Rough figures, taken from calculations and perturbed at random

wurtzite beryllium monoxide in P6_3mc, No. 186, vacancy-assisted diffusion of substitutional C on O sites, neutral charge state; approximate r2SCAN meta-GGA; migration barrier in the (0 0 1) plane: 2.78 eV
wurtzite gallium mononitride in P6_3mc, No. 186, Cd on the Ga site neighboring a Li interstitial; approximate HSE06 hybrid DFT; complex binding energy (energy released on pairing) for (Cd_{Ga}–Li_{i})^{+} from Cd_{Ga}^{0} + Li_{i}^{+}: 0 eV
HfO2 in Pca21, F on O's site next to Sr on Hf's site; approximate HSE06 hybrid DFT; complex binding energy (energy released on pairing) for (F_{O}–Sr_{Hf})^{-} from F_{O}^{+} + Sr_{Hf}^{2-}: 1.31 eV
orthorhombic disilicon dinitride oxide in Cmc2_1, No. 36, Sb interstitial migration, 1+ charge state; approximate HSE06 hybrid DFT; migration energy barrier along the [0 0 1] direction: 0.66 eV
2H-aluminium nitride, S on the N site neighboring a N self-interstitial; approximate HSE06 hybrid DFT (remark: S_N–N_i(+4) has rearranged away from the named sites; S_N–N_i(+4) may not be converged); complex binding energy (energy released on pairing) for (S_{N}–N_{i})^{4+} from S_{N}^{+} + N_{i}^{3+}: -0.41 eV
rutile germanium(IV) oxide in P4_2/mnm, No. 136, C interstitial migration, 4+ charge state; approximate r2SCAN meta-GGA; migration energy barrier along the [0 0 1] direction: 1.49 eV
monoclinic ZrO2 in P21/c, Ge on Zr's site next to a vacancy of Zr; approximate HSE06 hybrid DFT (remark: Ge_Zr–v_Zr(-6) may not be converged; v_Zr can rearrange into a lower defect); complex binding energy (energy released on pairing) for (Ge_{Zr}–Vac_{Zr})^{6-} from Ge_{Zr}^{2-} + Vac_{Zr}^{4-}: -0.84 eV
4H-carborundum in P6_3mc, No. 186, As on the Si site neighboring S on the C site; approximate HSE06 hybrid DFT; complex binding energy (energy released on pairing) for Fermi level at the valence band maximum: -1.19 eV